Surrogate-model predictions

diamond cubic Si, complex of silver on the silicon site and aluminum on the silicon site | estimated HSE06 | binding energy (positive if they attract) (Fermi level at the conduction band's bottom) 0.37 eV